Learned estimates of DFT results for possibly hypothetical materials (not calculations)

According to ML-r2SCAN meta-GGA, Zr4N3O (space group P63/mmc, No. 194) has a formation energy per atom of -2.10 eV per atom.
At the ML-r2SCAN meta-GGA level, TaNbVRe3 (space group Pmmm, No. 47) shows an incompressibility of 294 GPa.
According to ML-r2SCAN meta-GGA, Hf2ZrVGe2 (space group Immm) has a formation energy per atom of -0.72 eV per atom.
At the ML-r²SCAN+rVV10 level, glassy Si0.387C0.612:H (20 at.% H, ρ = 2.288 g/cm³) (remark: a learned potential made the glass) shows an E_form of 0.21 eV per atom.
According to ML-r2SCAN meta-GGA, a neutral vacancy on the yttrium sublattice (VY) in Y5Ge3 (space group I4/mcm, No. 140) (yttrium chemical potential at its upper limit) has a formation energy E_f of 1.47 eV.
According to ML-r²SCAN and r²SCAN+rVV10, CdGaSbS (space group R3m) has an ε(0) of 12.0.
At the ML-HSE06 hybrid DFT level, LaGaHg (space group C2/c, No. 15) shows a predicted band gap E_g of 0.00 eV.
At the ML-r²SCAN+rVV10 level, glassy Al-doped In2O3 (2 cation % Al) (remark: a learned potential made the glass) shows an E_form of -1.80 eV per atom.